We used a machine-learned model to estimate what the named method would give for every value below; these are not calculations or measurements. Some random noise has been added.

We report the surrogate hybrid DFT (HSE06) binding energy of the complex (positive if bound) for neutral pair from neutral constituents for the Cl_As–Zr_i pair in cubic BAs as about 2.5 eV.
Note that the surrogate DFT (r2SCAN) relaxed separation energy per unit area for the Sb(0001)/LaOBr(001) boundary decorated with manganese at 0.89 monolayer coverage (remark: not checked against measurements) is about 0.2 J/m2.
According to surrogate r2SCAN+rVV10, the relaxed film-substrate work of separation for Cr(110)/LiTaO3(10-10) with 5.0e14 fluorine atoms per square centimetre between film and substrate (remark: this method failed a lab check: a work of adhesion's change between two substrates) equals about 1.18 J/m2.
Within surrogate DFT (r2SCAN), the interface segregation energy for interstitial zinc at an interface site in the amorphous Ga2O3/Si3Ge(001) stack (remark: an idealized interface; a learned potential made the glass) comes to -2.4 eV.
In the case of a Ge–Ti defect pair (GeAl–TiAl) in rhombohedral perovskite lanthanum aluminum oxide, the pairing energy for neutral pair from neutral constituents (positive if bound) from surrogate hybrid DFT (HSE06) is about 0.26 eV.
According to surrogate r2SCAN+rVV10, the relaxed adhesion energy (work per area to split the interface, minimized over which surface keeps the impurity) for the Ga(010)/Y2O3(110) stack with 7.6 atoms/nm² of carbon between the layers (remark: this method failed a lab check: a work of adhesion's change between two substrates) equals 1.2 J/m2.
Note that the surrogate hybrid DFT (HSE06) interstitial binding energy (relative to the existing neutral cluster and a distant neutral interstitial, positive if bound) for the Zr_i defect attached to the vacancy-dopant cluster SeV in diamond-cubic germanium is 2.4 eV.
The surrogate DFT (r2SCAN) number for the relaxed work of adhesion of Mo(110) on rock salt-type TaN(001) with 10.4 atoms/nm² of chromium between them (remark: not checked against measurements) is about 3.8 J/m2.
Question: For an interface holding an amount of fluorine equivalent to 0.55 ML between Sc(0001) and TaN-ended Ta2N(11-21) (remark: this method has passed no lab check, and failed one on pairs that react), what is the relaxed separation work (lower of the values for leaving the impurity on the film or on the substrate) in surrogate r2SCAN+rVV10? Answer: 2.8 J/m2.
The surrogate hybrid DFT (HSE06) functional places the pair binding energy for neutral pair from neutral constituents (positive if bound) for the Au_Si–F_i center in zincblende SiGe (alloy in an ordered configuration) at about 0.57 eV.
For one arsenic atom in place of a host Si atom at the buried interface of ZrGe2-covered Si(001) (remark: an idealized interface), surrogate DFT (r2SCAN) gives the dopant segregation energy as about -0.9 eV.
We consider Se substituting for O complexed with C substituting for O in rutile GeO2, for which the surrogate hybrid DFT (HSE06) E_bind (isolated defects minus complex) for neutral pair from neutral constituents is about 1.38 eV.
The table lists the surrogate DFT (r2SCAN) energy of segregation (dopant at the optimal interface site minus dopant in the semiconductor) for zirconium at an interstitial site at an interface site in the W/SiGe(110) stack (remark: an idealized interface) as -2.9 eV.
For substitutional In on the Ge site neighboring substitutional W on the Ge site in zinc blende SiGe (an ordered alloy), the Eb for neutral pair from neutral constituents (isolated defects minus complex) at the surrogate hybrid DFT (HSE06) level of theory is about 0.39 eV.
System: Ga(010) on Y2O3(110) with 0.38 ML of manganese between them (remark: not checked against measurements); functional: surrogate DFT (r2SCAN); relaxed adhesion energy (work per area to split the interface, minimized over which surface keeps the impurity): 1.01 J/m2.
The surrogate DFT (r2SCAN) result for the interfacial segregation energy (energy at the preferred interface site, taking the semiconductor interior as zero) of a single oxygen interstitial at the interface of Si(110) with an overlayer of Zr3Cu4Si2 (remark: an idealized interface) is -0.87 eV.
